| formula | method | remark | electron barrier from the first layer into the second [eV] |
|---|---|---|---|
| NaNbO$_3$/CaHf$_x$Ti$_{1-x}$O$_3$ (x = 0.75) heterostructure, coherently strained to (001)-oriented LaAl$_{0.75}$Ga$_{0.25}$O$_3$ | an ML model of a dielectric-dependent hybrid + SOC | this method failed a lab check | 1.5 |
| YInO$_3$/Ba$_x$Pb$_{1-x}$SnO$_3$ (x = 0.5) heterostructure, coherently strained to (001)-oriented KTaO$_3$ | an ML model of a dielectric-dependent hybrid + SOC | this method failed a lab check | -1.7 |
| Ca0.5Pb0.5HfO3/Ba0.5Sr0.5ZrO3 on AgNb0.75Sb0.25O3(001) | an ML model of a dielectric-dependent hybrid + SOC | this method failed a lab check | -0.4 |
| PbHfO3/BaZrO3 on KTaO3(001) | an ML model of a dielectric-dependent hybrid + SOC | this method failed a lab check | 1.2 |
| β-Al0.25Ga1.75O3/β-Ga2O3 on β-AlGaO3(010) | an ML model of a dielectric-dependent hybrid + SOC | this method failed a lab check | -0.3 |
| La$_{0.5}$Bi$_{0.5}$Sc$_{0.5}$Y$_{0.5}$O$_3$/PbSnO$_3$ heterostructure, coherently strained to (001)-oriented PbSnO$_3$ | an ML model of a dielectric-dependent hybrid + SOC | this method failed a lab check | -1.0 |
| NaTa$_x$Sb$_{1-x}$O$_3$ (x = 0.5)/Sr$_{0.5}$Ca$_{0.5}$Hf$_{0.5}$Ge$_{0.5}$O$_3$ heterostructure, coherently strained to (001)-oriented NdGaO$_3$ | an ML model of a dielectric-dependent hybrid + SOC | this method failed a lab check | 1.7 |
| SrZr$_x$Ge$_{1-x}$O$_3$ (x = 0.25)/Sr$_x$Pb$_{1-x}$HfO$_3$ (x = 0.5) heterostructure, coherently strained to (001)-oriented YGaO$_3$ | an ML model of a dielectric-dependent hybrid + SOC | this method failed a lab check | 0.1 |